ML-r2SCAN gives Sr₄ZnO₅ (#62) a shear modulus μ of 52 GPa.
ML-r2SCAN predicts that Sc₃Co₂Pd₄ (#12) has a shear modulus μ of 43.4 GPa.